All results below come from a machine-learned surrogate that estimates what the named method would give; none is a calculation or measurement. Some random noise has been added.

The estimated HSE06 value of the pairing energy (isolated neutral defects minus neutral pair, positive if bound) for an extra W atom between lattice sites paired with N substituting for As at nearest-neighbour distance in In0.5Ga0.5As, with In and Ga in alternate (001) planes (the real alloy is mostly random) is about 1.9 eV.
At the estimated r2SCAN level, the relaxed separation energy per unit area for B-ended aluminium diboride-type HfB2(0001) coated with W(110), with N impurities at 3.5e14 cm⁻² at the boundary (remark: not checked against measurements) is 3.5 J/m².
Modelling a single Mg atom replacing Ge and substitutional Li on the Ge site on neighbouring sites in SiGe, ordered as zinc blende (the real alloy is random) with estimated HSE06, one finds that the neutral-pair binding energy is 2.3 eV.
With estimated HSE06, the interstitial detachment energy (cost of moving the added interstitial far from the cluster, all species neutral) for germanium containing an interstitial Ru atom attached to a vacancy decorated with one Mg on adjacent substitutional sites is 2.2 eV.
We report the estimated r2SCAN+rVV10 work of adhesion (energy per area to part the interface into relaxed surfaces, leaving the impurity where the energy is lower) for the Co(0001)-on-TaN-ended Ta2N(-12-11) (ε-Fe2N structure) interface carrying 6.9e14 Zr atoms per square centimetre (remark: this method has passed no lab check, and failed one on pairs that react) as 3.2 J/m².
Q: What is the estimated r2SCAN+rVV10 relaxed work of separation for the Al3Sc(111)/ZrC(001) (rock salt structure) interface with an amount of F equivalent to 0.90 ML (remark: this method has passed no lab check, and failed one on pairs that react)? A: 1.34 J/m².
Estimated HSE06 predicts the trap binding energy (last interstitial only, all species neutral, positive if trapped) for Ge (Fd-3m) containing interstitial Cl attached to a vacancy whose nearest neighbours include two Se to be 2.55 eV.
If you need the work of separation for the Nb(110)/Ti-ended Mn5Si3-type Ti5Si3(0001) junction incorporating F at a coverage of 1/4 ML (remark: not checked against measurements), estimated r2SCAN gives about 1.9 J/m².
Modelling an overlayer of Au(001) on anti-CdI2-type Nb2C(01-12) with 0.36 ML of Mn at the buried interface (remark: not checked against measurements) with estimated r2SCAN, one finds that the relaxed separation work is 3.0 J/m².
We report the estimated r2SCAN interface segregation energy for the N_i defect at the interface of Ge(001) with an overlayer of Ca5Ge3 (remark: an idealized interface) as -3.65 eV.
The estimated HSE06 functional places the pair stabilization energy (energy saved by combining two neutral defects into a neutral complex) for Br at a site normally held by Si next to the H_i defect in SiGe (F-43m) at 1.6 eV.
The binding energy for La at a site normally held by Ge next to W occupying one Ge site in germanium (remark: all defects neutral), according to estimated HSE06, is about 1.81 eV.
In the estimated r2SCAN description of the ScAs/Si(001) interface with the Se-on-Si substitution (remark: an idealized interface), the minimum segregation energy (interface minus semiconductor interior, at the most favourable site) is about -1.8 eV.
